compound & space group & case & theory & remark & result \\
\hline
non-crystalline aluminum boron silicon oxynitride (B/(Al+B+Si) = 0.2, Si/(Al+B+Si) = 0.17, N/(N+O) = 0.22) & - & - & ML-DFT (r2SCAN) & a learned potential made the glass & εs 7.4 \\
non-crystalline Si0.52Ta0.4Al0.08O2.16 & - & - & an ML model of a learned potential & - & ρ 4.1 g/cm^3 \\
CdCrTi(PO4)3 & R3c & - & ML-hybrid DFT (HSE06) & - & ion-clamped dielectric constant 3.3 \\
Ni6InO8 & Fm-3m & (111) surface & ML-DFT (r2SCAN) & - & energy of adsorption of NH3 (r²SCAN meta-GGA) -1.3 eV \\
non-crystalline Si0.69Ti0.31O2 & - & - & ML-DFT (r2SCAN) & a learned potential made the glass & εs 6.2 \\
monoclinic Sr3MoTe5 & P21/m, No. 11 & - & ML-DFT (r2SCAN) & - & room-temperature resistivity 151 μΩ cm \\
(210)-oriented cubic ordered W0.75Mo0.25 surface & Fm-3m, No. 225 & - & ML-DFT (r2SCAN) & - & energy of adsorption of CO (r²SCAN meta-GGA) -2.3 eV \\
alpha-RhBi4 & - & Rh diffusion via vacancies, path: the easiest & ML-r2SCAN on a learned potential's paths & - & migration energy ΔEm 1.9 eV \\
β-Al2O3/β-Al1.25In0.5Ga0.25O3 on β-Al0.25Ga1.75O3(010) & - & - & an ML model of a dielectric-dependent hybrid + SOC & this method failed a lab check & valence band offset ΔEv (positive if lower in β-Al1.25In0.5Ga0.25O3) 0.0 eV \\
tetragonal LaZnAsO & P4/nmm, No. 129 & La-site Hf (Hf_La) & ML-r2SCAN with HSE06 band edges & further charges may be stable & ε(0/1+) − Ev 1.3 eV \\
Cs2ZnSn & Cmcm & Cs on Sn's site & ML-r2SCAN with HSE06 band edges & further charges may be stable & ε(0/1+) − Ev 0.6 eV \\
non-crystalline Y0.52Si0.4Ti0.08O1.74 & - & - & an ML model of a learned potential & - & ρ 4.0 g/cm^3 \\
CrTi2S4 & C2/m & - & ML-DFT (r2SCAN) & - & estimated electronic band gap 0.0 eV \\
amorphous Si20Ga6Se74 & - & - & ML-r2SCAN+D3 & a learned potential made the glass & estimated Eg (without band tails) 1.9 eV \\
potassium in silver at 500 K & - & - & ML-DFT (r2SCAN) & - & ΔG_seg at grain boundaries -0.9 eV \\
non-crystalline Ta0.87Sr0.09Nb0.04O2.36 & - & - & ML-r2SCAN+rVV10 & a learned potential made the glass & ρ 7.2 g/cm^3 \\
non-crystalline Te0.49S0.36Ge0.15 & - & - & ML-r2SCAN+rVV10 & a learned potential made the glass & ρ 4.4 g/cm^3 \\
orthorhombic SrMnNb2N4 & Cmcm, No. 63 & - & ML-DFT (r2SCAN) & - & estimated electronic band gap 0.0 eV \\
hexagonal Rh2ZrSn & P63/mmc, No. 194 & - & ML-DFT-PBEsol & - & shear modulus G 55 GPa \\
silicon (100)/tin selenide (100) [Pnma] & - & - & ML-r2SCAN+rVV10 with HSE06 band edges & - & valence band offset ΔEv (positive if lower in SnSe) 0.1 eV \\
amorphous Zr64W36 & - & - & ML-DFT (r2SCAN) & a learned potential made the glass & per-atom formation energy 0.2 eV/atom \\
aluminum phosphide (110) covered by Nb4N5 (100) & - & - & ML-r2SCAN+rVV10 with HSE06 band edges & this method failed a lab check & n-type SBH 0.8 eV \\
tetragonal CaAgP & P4/nmm, No. 129 & - & ML-hybrid DFT (HSE06) & - & ion-clamped dielectric constant 11 \\
trigonal ordered CaTe0.5S0.5 & P3m1, No. 156 & 300 K & ML-DFT (r2SCAN) & - & κ_lat without phonon-isotope scattering 3 W/(m K) \\
orthorhombic SrMg2MnN4 & Pmn21, No. 31 & neutral Mg vacancy (V_Mg), at the Mg-rich extreme & ML-DFT (r2SCAN) & - & defect formation enthalpy ΔHf 3.8 eV \\
P-3m1 Pr2O3(0001) on R-3c AlF3(10-11) & - & - & ML-r2SCAN+rVV10 & this method failed a lab check & work of separation 1.4 J/m2 \\
MgTa2O6 & Pbcn & - & ML-r2SCAN+U and HSE06 & - & static dielectric constant ε0 19 \\
orthorhombic Sc2Rh4GaBi2 & Cmcm, No. 63 & - & ML-DFT (r2SCAN) & - & estimated electronic band gap 0.0 eV \\
CuBSe2 (110) deposited on CuAu (001), coincidence cell 2 & - & - & ML-r2SCAN+rVV10 & this method failed a lab check & work of separation 1.6 J/m2 \\
MgPbAl2Te4 & I-42m & - & ML-r2SCAN+rVV10 & - & bulk modulus B 37 GPa \\
non-crystalline silicon strontium boron aluminum oxynitride (Sr/(Si+Sr+B+Al) = 0.14, B/(Si+Sr+B+Al) = 0.1, Al/(Si+Sr+B+Al) = 0.08, N/(N+O) = 0.36) & - & - & ML-r2SCAN+rVV10 & a learned potential made the glass & per-atom formation energy -2.3 eV/atom \\
(001)-oriented orthorhombic YCoS3 surface & Pnma, No. 62 & from the bulk band edges & ML-DFT (r2SCAN) & - & ionization potential (IP) 5.8 eV \\